Estimated by a model fitted to DFT

{"compound": "polar orthorhombic hafnium(IV) oxide", "space_group": "Pca2_1", "system": "complex of hafnium-site niobium and hafnium-site lutetium (NbHf–LuHf)", "method": "estimated HSE06", "remark": "shallow levels aren't counted", "(-2/-3) thermodynamic transition level above the valence band edge [eV]": 5.71}